Approximate values: calculated results with some random noise added.

For H_i at the Ge/Si(110) heterointerface (1.59×10¹⁴ per cm²), the segregation energy (from the interior of Ge) at the approximate r2SCAN level of theory is 0.0 eV.
Within the approximate r2SCAN approximation, the segregation energy (from the interior of In0.5Ga0.5As) for interfacial As-site S in the In0.5Al0.5As/In0.5Ga0.5As(001) heterostructure (1.44×10¹⁴ per cm²) takes the value about -0.01 eV.
In this work, the segregation energy (from the interior of In0.5Al0.5P) for In0.5Al0.5P on In0.5Ga0.5P(001) with H incorporated interstitially at the interface (1.55×10¹⁴ per cm²) at the approximate r2SCAN level is 0.0 eV.
The table lists the approximate HSE06 segregation energy (from the interior of Si0.25Ge0.75) for Ga_Ge or Ga_Si at the Ge/Si0.25Ge0.75(001) heterointerface (1.59×10¹⁴ per cm²) (remark: the alloy is an ordered stand-in) as -0.1 eV.
